These calculated values have been blurred a little, so none is exact.

Approximate dielectric-dependent hybrid with spin–orbit coupling predicts the conduction band lineup (LaScO₃ measured from SrHf₀.₅Ti₀.₅O₃) for the SrHf₀.₅Ti₀.₅O₃/LaScO₃ heterojunction on a (001) NdScO₃ substrate (remark: this method failed a lab check: barrier for electrons) to be 1.85 eV.
With the approximate HSE06 with spin–orbit coupling functional, the conduction band lineup (Hg₀.₃₁₂₅Zn₀.₀₆₂₅Cd₀.₆₂₅S measured from Zn₀.₅₆₂₅Mg₀.₄₃₇₅Se₀.₉₃₇₅Te₀.₀₆₂₅) for the Zn₀.₅₆₂₅Mg₀.₄₃₇₅Se₀.₉₃₇₅Te₀.₀₆₂₅/Hg₀.₃₁₂₅Zn₀.₀₆₂₅Cd₀.₆₂₅S heterojunction on a (001) InP substrate works out to about -0.90 eV.
The approximate HSE06 with spin–orbit coupling data give the conduction band lineup (GaAs₀.₁₈₇₅Sb₀.₈₁₂₅ measured from InAs₀.₆₈₇₅Sb₀.₃₁₂₅) for the InAsSb (Sb fraction 0.3125)/GaAsSb (Sb fraction 0.8125) heterojunction on a (001) GaSb substrate (remark: a layer has next to no gap) as 0.33 eV.
Going by approximate HSE06 with spin–orbit coupling, the conduction band lineup (Al₀.₁₈₇₅Ga₀.₈₁₂₅As measured from In₀.₂₅Ga₀.₇₅As₀.₆₂₅P₀.₃₇₅) for In0.25Ga0.75As0.625P0.375/Al0.1875Ga0.8125As on GaAs(110) should be 0.1 eV.
If approximate HSE06 with spin–orbit coupling is used for In0.0625Al0.8125Ga0.125N/AlN on AlN(0001), the resulting conduction band lineup (AlN measured from In₀.₀₆₂₅Al₀.₈₁₂₅Ga₀.₁₂₅N) is about 0.80 eV.
For the conduction band lineup (Al₀.₉₃₇₅Ga₀.₀₆₂₅Sb measured from In₀.₆₂₅Ga₀.₃₇₅As₀.₆₈₇₅Sb₀.₃₁₂₅) for the In₀.₆₂₅Ga₀.₃₇₅As₀.₆₈₇₅Sb₀.₃₁₂₅/AlGaSb (Al fraction 0.9375) heterojunction on a (001) InAs substrate, the approximate HSE06 with spin–orbit coupling value is 1.10 eV.
When AlAs0.875P0.125/Ge on GaAs(110) (remark: this method failed a lab check: barrier for electrons) is treated with approximate HSE06 with spin–orbit coupling, the conduction band lineup (Ge measured from AlAs₀.₈₇₅P₀.₁₂₅) is 0.0 eV.
Approximate HSE06 with spin–orbit coupling puts the conduction band lineup (Hg₀.₀₆₂₅Mg₀.₉₃₇₅Te measured from Hg₀.₆₂₅Mg₀.₃₇₅Te) for the HgMgTe (Hg fraction 0.625)/HgMgTe (Hg fraction 0.0625) heterojunction on a (001) CdTe substrate at 1.2 eV.
Question: For the In₀.₉₃₇₅Ga₀.₀₆₂₅P₀.₅₆₂₅Sb₀.₄₃₇₅/Al₀.₃₁₂₅Ga₀.₆₈₇₅As₀.₀₆₂₅Sb₀.₉₃₇₅ heterojunction on a (001) GaSb substrate, what is the conduction band lineup (Al₀.₃₁₂₅Ga₀.₆₈₇₅As₀.₀₆₂₅Sb₀.₉₃₇₅ measured from In₀.₉₃₇₅Ga₀.₀₆₂₅P₀.₅₆₂₅Sb₀.₄₃₇₅) in approximate HSE06 with spin–orbit coupling? Answer: 0.6 eV.
For the InP/In₀.₃₇₅Al₀.₅Ga₀.₁₂₅As heterojunction on a (001) InP substrate, the conduction band lineup (In₀.₃₇₅Al₀.₅Ga₀.₁₂₅As measured from InP) expected from approximate HSE06 with spin–orbit coupling is -0.18 eV.
If you need the conduction band lineup (Al₀.₉₃₇₅Ga₀.₀₆₂₅As₀.₃₁₂₅Sb₀.₆₈₇₅ measured from In₀.₇₅Ga₀.₂₅As) for the InGaAs (In fraction 0.75)/Al₀.₉₃₇₅Ga₀.₀₆₂₅As₀.₃₁₂₅Sb₀.₆₈₇₅ heterojunction on a (001) In₀.₇₅Ga₀.₂₅As substrate, approximate HSE06 with spin–orbit coupling gives about 1.17 eV.
Note that the approximate dielectric-dependent hybrid with spin–orbit coupling conduction band lineup (β-Ga₂O₃ measured from β-Al₀.₅In₀.₂₅Ga₁.₂₅O₃) for β-Al0.5In0.25Ga1.25O3/β-Ga2O3 on β-Al0.5Ga1.5O3(010) is -0.1 eV.
With exchange and correlation described by approximate HSE06 with spin–orbit coupling, the conduction band lineup (InAs measured from GaAs₀.₁₈₇₅Sb₀.₈₁₂₅) for the GaAsSb (Sb fraction 0.8125)/InAs heterojunction on a (001) Al₀.₈₁₂₅Ga₀.₁₈₇₅Sb substrate is -0.6 eV.
This section concerns the InGaAs (In fraction 0.5)/InAs heterojunction on a (001) In₀.₅Ga₀.₅As substrate, whose conduction band lineup (InAs measured from In₀.₅Ga₀.₅As) in approximate HSE06 with spin–orbit coupling is -0.10 eV.
